Estimates, from a fitted model

Table. ML-estimated shear modulus G [GPa].
Sr3SSe3Sn 27.1
La3Al2 [P63/mmc] 24.1
Nb0.5Tm0.5 33.3
GaFe2C 85
MoNbLi 42.5
PdSrF4 24.7
P7Y2Zr2 60
SrNi3 40.3